Sr6Cd9B3Mo7 (space group I4mm) | ML-DFT (r2SCAN) | absorption of a small sphere in water (400 to 700 nm) 17.8 μm²/μm³
Co2S2O7 (space group C2/c) | ML-PBEsol+U, of the electrons alone, at long wavelengths | birefringence 0.063
Na3GaHgF10 (space group R-3c), (01-12) surface | ML-DFT (r2SCAN) | tensile surface stress averaged over directions 0.25 N/m
BaGa2B7As9 (space group Pnma), at 300 K | ML-DFT (r2SCAN) | median speed (heat carriers) 2.51 km/s
ordered Sr2Hf0.75Zr0.25PdO6 (space group P2_1/c) | ML-DFT (r2SCAN) | hole density of states mass 8.7 m_e
Fe2AgRb3Cl8 (space group C2/m) | ML-r2SCAN+U+rVV10 shifted to the HSE06 gap | refractive index at long wavelengths 1.72
C14H10Br2O4PtS4 (space group P-1) | ML-r2SCAN+rVV10 | estimated band gap with spin-orbit coupling 0.68 eV
C13H8I2PNO (space group P-1) | ML-r2SCAN+rVV10 shifted to the HSE06 gap | refractive index at long wavelengths 1.93